Wherever a method is named below, the value is a machine-learned estimate of what it would give, not a calculation or measurement. Some random noise has been added.

Here the interfacial dopant segregation energy for substitutional carbon on the Ge site at the interface between amorphous Tm0.9Zn0.1O1.45 and Ge (100) (remark: an idealized interface; a learned potential made the glass) is given by ML-predicted r2SCAN as -0.3 eV.
Here the binding energy (positive if they attract) (between neutral defects) for Pd on Ge's site next to interstitial Co in diamond-cubic Ge (Fd-3m) is given by ML-predicted HSE06 as 1.5 eV.
Here the film-substrate work of separation (including relaxation, with the impurity remaining on the surface where it is more stable) for Pd (111) deposited over fluorine impurities at 1.2e15 cm⁻² on MoO2 (100) (tugarinovite structure) (remark: this method has passed no lab check, and failed one on pairs that react) is given by ML-predicted r2SCAN+rVV10 as 0.6 J/m².
Estimated binding energy of the complex (positive = bound) for neutral defects for the Ni–Sb complex (Ni_i–Sb_Ga) in wurtzite gallium mononitride (ML-predicted HSE06): 0.93 eV.
For a vacancy–Na defect pair (V$_\text{O}$–Na$_\text{i}$) in sinoite (disilicon dinitride oxide), the ML-predicted HSE06 binding energy for neutral pair from neutral constituents (energy cost of separating the pair) is 2.2 eV.
The binding energy E_b (neutral defects, isolated defects minus complex) for the tantalum-copper pair (Ta(Si)–Cu(i)) in zinc blende GeSi (chemically ordered alloy), according to ML-predicted HSE06, is 0.9 eV.
With ML-predicted HSE06, the interstitial trapping energy (energy before capture minus energy after, neutral charge states throughout) for hafnium at an interstitial site trapped by a single Be2V defect in diamond cubic Si (Fd-3m) is 3.6 eV.
For a complex of one vacancy and two Si and two S on adjoining lattice sites in α-germanium, ML-predicted HSE06 gives the overall cluster binding energy (all species neutral, positive when more stable than the fully separated parts) as 4.10 eV.
The impurity-modified work of separation that ML-predicted r2SCAN+rVV10 assigns to MgF2 (100) (rutile structure) coated with Ag (001), with fluorine at a dose of 3.6e14 cm^-2 at the boundary (remark: this method failed a lab check: a work of adhesion's change between two substrates) is 0.9 J/m².
Q: What is the ML-predicted HSE06 pairing energy (positive means attraction) for neutral defects for interstitial Al next to interstitial Pt in diamond-cubic Ge (Fd-3m)? A: 1.3 eV.
Within the ML-predicted HSE06 approximation, the binding energy (positive if they attract) (between neutral defects) for C on Si's site next to Na on Si's site in zinc-blende SiGe (F-43m, an ordered alloy) takes the value about 0.3 eV.
